Compound  Space group  System  Method  Ionization potential [eV]
Sr₃Ca₃HfSi₅O₁₈ (011)  P2₁/m  -  ML-r2SCAN  5.19
TlAg(SO₄)₂ (101̄)  C2/m  -  ML-r2SCAN  7.38
Cu₂CdGe₃S₈ (011̄5)  R3̄m  -  ML-r2SCAN+rVV10  5.52
CdTe2  Pa-3  (100) surface  ML-r2SCAN+rVV10  4.85
Rb2W3O8F4  C2  (31-1) surface  ML-r2SCAN  7.55
LiCuFe₂B₁₂ (010)  Cc  -  ML-r2SCAN  4.65
ZnP₂ (001)  P4₃2₁2  -  ML-r2SCAN  5.13
RhY2RuIrH12  R3m  (11-20) surface  ML-r2SCAN  4.33